Estimates, from a fitted model

ML-estimated melting temperature [K]
I6K2Sn: 668
Ba2CoO3: 1696
As4CdGeLi6: 1208
O7SeV2: 797
Br6CdK4: 814
SmTbTl6: 1187
Cd2Gd: 1284
I6PrRb3: 882
OPt3 (Pm-3m): 1411
PrRhS3 (R-3c): 1594
I6K3La: 825
Ag2HgO4Sn: 1101
Al7Te3Ti: 1181
K1.99Na0.01O2: 923
Rh3SSb2Se: 1286
HfC0.893Si0.047: 3752
BaP: 1529
Fe19Pt2: 1700
BiCuSe6Sn2: 888
MoO5Sr2: 1706
Cd2Hg2Se5Zn: 1231
BaIn3S6Tl: 1183
Au2Eu3: 1150
Ca3SbCl3 (Pm-3m): 1393